{"formula": "Cl6 Na1 Tl1 U1", "sg": "P3̄1c", "xc": "ML-r2SCAN+U", "electron band mass [m_e]": 30}
{"formula": "Ca1 Ge2 Mn2", "sg": "I4/mmm", "case": "neutral vacant Ca site, under calcium-rich conditions", "xc": "ML-DFT-r2SCAN", "defect formation enthalpy ΔHf [eV]": 3.19}
{"formula": "Zr₉₆Li₄ metallic glass (mass density 3.193 g cm⁻³)", "xc": "ML-r2SCAN+rVV10", "remark": "a learned potential made the glass", "formation energy per atom [eV/atom]": 0.32}
{"formula": "Ca2 N6 O3 Sr1 Zr6", "sg": "R3̄", "xc": "ML-DFT-r2SCAN", "remark": "without LO-TO splitting", "ω_max(Γ) [1/cm]": 579}
{"formula": "Ba1 Ca1 Ga1 O3 Sc1 Sn1", "sg": "P4/nmm", "xc": "ML-DFT-r2SCAN", "shear modulus [GPa]": 40.0}
{"formula": "Ir₃In in contact with a-HfO₂", "xc": "ML-DFT-r2SCAN", "remark": "a learned potential made the glass", "unrelaxed Wad [J/m^2]": 1.20}
{"formula": "yttrium oxyorthogermanate", "sg": "C2/c", "case": "C interstitial", "xc": "an ML model of the study of a defect (r2SCAN, against HSE06's band edges)", "remark": "further charges may be stable", "E_f(defect) at EF = (EV + EC)/2 for the most favorable chemical potentials [eV]": 3.59}
{"formula": "interface of β-(In₀.₁₂₅Ga₀.₈₇₅)₂O₃ with β-Al₁.₂₅In₀.₅Ga₀.₂₅O₃, coherently strained to (2̄01)-oriented β-Ga₂O₃", "xc": "an ML model of a dielectric-dependent hybrid + spin-orbit coupling", "remark": "this method failed a lab check", "conduction-band offset (β-Al₁.₂₅In₀.₅Ga₀.₂₅O₃ minus β-In₀.₂₅Ga₁.₇₅O₃) [eV]": 0.67}
{"formula": "As4 Hg1 Mg1 Sn2", "sg": "I4̄", "case": "substitutional Al on the Sn site", "xc": "ML-DFT-HSE06", "remark": "further charges may be stable", "(−/0) level relative to the valence band maximum [eV]": 0.01}
{"formula": "Hf4 Pt3 S16 Sn1", "sg": "R3̄m", "xc": "ML-HSE06+D3", "predicted bandgap energy [eV]": 1.57}
{"formula": "CuAu(101) on B-ended MoB2(0001) (rhombohedral MoB2 structure)", "xc": "ML-r2SCAN+rVV10", "remark": "this method failed a lab check", "reversible work per unit area to separate the interface into two free surfaces [J/m^2]": 2.65}
{"formula": "interface between a-TbGeO₃ and GaN", "xc": "ML-r2SCAN with hybrid band edges", "remark": "a learned potential made the glass; this method failed a lab check; 4f levels left out", "conduction-band offset (TbGeO₃ minus GaN) [eV]": 1.28}
{"formula": "Co1 Ge2 Pd1", "sg": "P2₁/m", "xc": "ML-DFT-r2SCAN", "predicted bandgap energy [eV]": 0.00}
{"formula": "Bi2 Br3 I6 K3", "sg": "P3̄m1", "xc": "ML-r2SCAN+rVV10", "predicted bandgap energy [eV]": 2.27}
{"formula": "Cs2 Ni3 Se4", "sg": "P6₃/mmc", "case": "vacant Se site", "xc": "ML-r2SCAN+rVV10 with HSE06 band edges", "remark": "further charges may be stable", "(−/0) level relative to the valence band maximum [eV]": 1.49}
{"formula": "(1 0 2̄) Cu1 Hf1 Rb1 Se3 surface", "sg": "P2₁/m", "case": "from the bulk band edges", "xc": "ML-DFT-r2SCAN", "IP [eV]": 3.33}